Estimates for ideal, clean interfaces

| crystal | functional | remark | work of interfacial separation [J m-2] |
|---|---|---|---|
| cubic VH2(110) deposited on hexagonal C(0001) | ML-r2SCAN+rVV10 | - | 0.68 |
| cubic V3Ge(110) deposited on cubic BAs(110) | ML-r2SCAN+rVV10 | this method failed a lab check: work of separation | 4.24 |